Rough figures, taken from calculations and perturbed at random

Crystal & Symmetry & System & Functional & Remark & Result \\
\hline
m-hafnia & - & (Sr(Hf) + W(Hf)) complex & approximate HSE06 & the host may rearrange around Sr_Hf–W_Hf(+2); the host may rearrange around Sr_Hf(+2) & E_bind (Fermi level at the host's own trapped hole's level, positive means attraction) -0.19 eV \\
wurtzite gallium(III) nitride & P6_3mc, No. 186 & (In(Ga) + Be(i)) complex & approximate HSE06 & - & E_bind (Fermi energy at the valence band edge, positive means attraction) 0.23 eV \\
4H-silicon carbide & - & (Al(Si) + Mg(Si)) complex & approximate HSE06 & - & E_bind (Al(Si)¹⁻ + Mg(Si)⁰ -> (Al(Si)–Mg(Si))¹⁻, positive means attraction) 0.25 eV \\